| Formula | Space group | Method | Remark | Predicted E<sub>gap</sub> [eV] |
|---|---|---|---|---|
| TiAl<sub>4</sub>MgY<sub>2</sub>O<sub>12</sub> | Pm | ML-hybrid DFT (HSE06) | - | 4.9 |
| ScTaCo6 | Fm-3m | ML-hybrid DFT (HSE06) | - | 0.0 |
| Ca<sub>2</sub>RaTe<sub>3</sub> | P-3m1 | ML-hybrid DFT (HSE06) | - | 2.2 |
| Ag<sub>3</sub>Sm<sub>2</sub>CsTe<sub>5</sub> | Cmcm | an ML model of an optimally tuned hybrid with spin-orbit coupling | 4f levels left out | 1.6 |
| In<sub>3</sub>Sc<sub>3</sub>Mg<sub>2</sub>Se<sub>11</sub> | Pm | ML-hybrid DFT (HSE06) | - | 1.7 |
| Tl<sub>2</sub>Rb<sub>3</sub>CsBr<sub>6</sub> | C2/m | ML-hybrid DFT (HSE06) | - | 4.6 |
| Sn<sub>3</sub>Li<sub>4</sub>F<sub>10</sub> | C2/c | ML-hybrid DFT (HSE06) | - | 4.7 |
| GdNbSi₂₄BO₅₃ | R3̄m | ML-GW (G0W0@r²SCAN) | - | 3.4 |